Learned estimates of DFT results for real and hypothetical materials (not first-principles results):

an ML model of a learned potential predicts that a-Ge50Sb18Te17S15 has a density of 4.97 g/cm³.

ML-r2SCAN with HSE06 band edges predicts that the I interstitial in B3 calcium oxide (in the growth that favours it most) (remark: further charges may be stable) has a formation energy with Fermi level in mid gap of 4.19 eV.

ML-r2SCAN with HSE06 band edges predicts that Sc replacing Zr in orthorhombic zirconia (ZrO2) in Pbca (remark: further charges may be stable) has a transition level above valence band (+1/0) of 0.77 eV.

ML-r2SCAN gives Mn71Ti14B15 metallic glass (remark: a learned potential made the glass) a density of 5.78 g/cm³.

ML-r2SCAN predicts that crystalline PtCo on amorphous HfSiO4 (remark: a learned potential made the glass) has a unrelaxed work of separation of 0.89 J/m².

ML-r2SCAN+rVV10 gives Sr3As2 in R-3c a mean lattice thermal conductivity with one isotope of each element at 300 K by the Boltzmann equation in r2SCAN of 2.14 W/(m K).

ML-r2SCAN+rVV10 gives P6_3/mmc C(0001)/I-4 ZnGa2S4(100) (remark: this method failed a lab check) a work of separation of 0.16 J/m².

an ML model of the study of adsorption in HSE06+D4 (starting from r2SCAN+rVV10's structures) gives the rhombohedral Mg4 Mn2 O15 S4 Ti2 (21-31) surface in R-3 an adsorption energy of S by HSE06+D4 of 0.04 eV.

ML-RPBE predicts that the tetragonal Sb4 Ta5 (110) surface in I4/m has an adsorption energy of H by RPBE of 0.01 eV.

ML-r2SCAN predicts that a film of Zr on AlGaN2(10-10) has an interface energy of -2.24 J/m².

ML-r2SCAN with HSE06 band edges predicts that Eu on La's site in Ba2LaAg5S6 in C2/m (remark: further charges may be stable) has a transition level above valence band (0/-1) of 0.93 eV.

ML-r2SCAN+rVV10 gives 1L ZrS3 contacted by NiTe2 a unrelaxed work of separation of 0.30 J/m².

ML-HSE06+SOC predicts that the junction between In0.75Al0.25As and GaAs0.5625Sb0.4375, pseudomorphic on GaAs(001) (remark: this method failed a lab check) has a hole barrier from the first layer into the second of -0.45 eV.

ML-r2SCAN predicts that Ni3Ga2Ge in Imma (remark: without LO-TO splitting) has a top optical phonon of 299 cm⁻¹.

ML-PBEsol predicts that the (11-20) surface of Sc3TaC3O in R3m has a surface energy of 2.28 J/m².

ML-r2SCAN gives crystalline Mo3Ti on amorphous ZrO2 (remark: a learned potential made the glass; this method failed a lab check) an effective work function of 3.83 eV.

ML-r2SCAN predicts that Fe55Co37Sc8 metallic glass (remark: a learned potential made the glass; the modulus is about 15% above a fully relaxed glass's) has a Young's modulus of 139 GPa.

ML-r2SCAN with HSE06 band edges predicts that a film of CoSi on AlN(000-1) (remark: this method failed a lab check) has an electron barrier of 1.79 eV.

ML-r2SCAN predicts that the orthorhombic Cu1 Ge2 La1 (010) surface in Cmcm has a work function of 4.66 eV.

ML-r2SCAN gives Sr2Sc2Co3 in Cmcm a plasma frequency of 1.77 eV.

ML-r2SCAN predicts that Zn2Ga8Sn in C2/m has an estimated band gap of 0.00 eV.

ML-r2SCAN gives the (310) surface of cubic potassium metaantimonate (KSbO3) in Fd-3m a surface energy of 1.06 J/m².

ML-r2SCAN gives the (10-4) surface of Zn3AlTi2Si3O14F in P-1 an ionization potential of 7.38 eV.

ML-r2SCAN with HSE06 band edges gives a film of CaSi2 on AlN(000-1) (remark: this method failed a lab check) an electron barrier of 2.28 eV.